Neural-network predictions for real and hypothetical materials (not first-principles results).

ML-r2SCAN+rVV10 predicts that amorphous Ca56Nb44 oxide (remark: a learned potential made the glass) has an energy of formation of -3.14 eV atom⁻¹.
ML-r2SCAN+rVV10 gives Si0.83C0.17 glass (2.376 g/cm3) (remark: a learned potential made the glass) an energy of formation of 0.28 eV atom⁻¹.
ML-r2SCAN+rVV10 gives Ba0.44Hf0.32Zr0.24O1.56 glass (remark: a learned potential made the glass) an energy of formation of -3.50 eV atom⁻¹.
ML-r2SCAN+rVV10 predicts that a-Hf–Y–Ti–O (20.5 at.% Hf, 12 at.% Y, 2.8 at.% Ti and 64.7 at.% O) (remark: a learned potential made the glass) has an energy of formation of -3.77 eV atom⁻¹.
ML-r2SCAN+rVV10 predicts that H14Ti86 glass (2.359 g/cm3) (remark: a learned potential made the glass) has an energy of formation of 0.06 eV atom⁻¹.
ML-r2SCAN gives Al17Mo59Ti24 glass (remark: a learned potential made the glass) an energy of formation of 0.07 eV atom⁻¹.
ML-r2SCAN gives amorphous B41Mo34W16Ti9 (remark: a learned potential made the glass) an energy of formation of -0.13 eV atom⁻¹.
ML-r2SCAN+rVV10 gives amorphous Si82Zn12Al6 oxide (remark: a learned potential made the glass) an energy of formation of -2.85 eV atom⁻¹.
ML-r2SCAN+rVV10 predicts that amorphous Sb42W7Te51 (remark: a learned potential made the glass) has an energy of formation of 0.02 eV atom⁻¹.
ML-r2SCAN gives B10Ta15Zr75 glass (remark: a learned potential made the glass) an energy of formation of 0.06 eV atom⁻¹.
ML-r2SCAN+rVV10 gives Zn0.54Ge0.46O1.46 glass (remark: a learned potential made the glass) an energy of formation of -1.67 eV atom⁻¹.
ML-r2SCAN+rVV10 gives Zn0.64In0.2Zr0.16O1.26 glass (remark: a learned potential made the glass) an energy of formation of -2.02 eV atom⁻¹.
ML-r2SCAN+rVV10 predicts that In22S16Se46Te16 glass (remark: a learned potential made the glass) has an energy of formation of -0.28 eV atom⁻¹.
ML-r2SCAN+rVV10 gives amorphous Ga36W28P23Na13 oxide (remark: a learned potential made the glass) an energy of formation of -2.23 eV atom⁻¹.
ML-r2SCAN+rVV10 predicts that Mg0.63B0.31Ge0.06O1.215 glass (remark: a learned potential made the glass) has an energy of formation of -2.74 eV atom⁻¹.
ML-r2SCAN+rVV10 predicts that SiYCaOxNy glass (Si:Y:Ca = 77:18:5, O:N = 68:32) (remark: a learned potential made the glass) has an energy of formation of -2.49 eV atom⁻¹.
ML-r2SCAN predicts that Fe69P26W5 glass (remark: a learned potential made the glass) has an energy of formation of -0.12 eV atom⁻¹.
ML-r2SCAN gives amorphous Fe67B23Al10 (remark: a learned potential made the glass) an energy of formation of -0.03 eV atom⁻¹.
ML-r2SCAN+rVV10 gives Te0.34Hf0.32La0.23Ti0.11O1.885 glass (remark: a learned potential made the glass) an energy of formation of -2.78 eV atom⁻¹.
ML-r2SCAN+rVV10 predicts that Ge21P10Se43Te26 glass (remark: a learned potential made the glass) has an energy of formation of -0.06 eV atom⁻¹.
ML-r2SCAN+rVV10 predicts that Zn0.82Y0.18O1.09 glass (remark: a learned potential made the glass) has an energy of formation of -2.00 eV atom⁻¹.
ML-r2SCAN+rVV10 predicts that amorphous In56Al44 oxide (remark: a learned potential made the glass) has an energy of formation of -2.40 eV atom⁻¹.
ML-r2SCAN gives N13Ni83P4 glass (remark: a learned potential made the glass) an energy of formation of 0.08 eV atom⁻¹.
ML-r2SCAN+rVV10 gives amorphous Ge28As6Se30Si36 (remark: a learned potential made the glass) an energy of formation of -0.05 eV atom⁻¹.
ML-r2SCAN+rVV10 gives Te0.56Nb0.28Pb0.16O1.98 glass (remark: a learned potential made the glass) an energy of formation of -1.71 eV atom⁻¹.
ML-r2SCAN+rVV10 gives amorphous Sb12Se88 (remark: a learned potential made the glass) an energy of formation of 0.03 eV atom⁻¹.
ML-r2SCAN+rVV10 gives La0.62Zr0.38O1.69 glass (remark: a learned potential made the glass) an energy of formation of -3.72 eV atom⁻¹.
ML-r2SCAN+rVV10 predicts that Nb0.65La0.17Y0.12Ta0.06O2.21 glass (remark: a learned potential made the glass) has an energy of formation of -3.16 eV atom⁻¹.
ML-r2SCAN gives Nb27Ni49Ti24 glass (remark: a learned potential made the glass) an energy of formation of -0.15 eV atom⁻¹.
ML-r2SCAN+rVV10 gives B0.71Al0.21Te0.08O1.54 glass (remark: a learned potential made the glass) an energy of formation of -2.52 eV atom⁻¹.
ML-r2SCAN gives B12Co71Fe8Zr9 glass (remark: a learned potential made the glass) an energy of formation of -0.01 eV atom⁻¹.
ML-r2SCAN+rVV10 predicts that amorphous Si82Mo18 oxide (remark: a learned potential made the glass) has an energy of formation of -2.84 eV atom⁻¹.